* non-crystalline In₂O₃-Al₂O₃-ZrO₂ (molar ratio 49.6:24.3:26.1): ML-DFT-r2SCAN (remark: a learned potential made the glass) static dielectric constant 15
* (0001)-oriented Co₁₇Hf₂ surface (R3̄m, rhombohedral): ML-DFT-r2SCAN surface formation energy 2.4 J m-2
* (010)-oriented B₇O₆N₃ surface (Cm, monoclinic): ML-r²SCAN+rVV10 surface formation energy 2.0 J m-2
* F-43m CdSe(110) on Fm-3m CdF2(110): ML-r²SCAN+rVV10 (remark: this method failed a lab check) work of interfacial separation 0.7 J m-2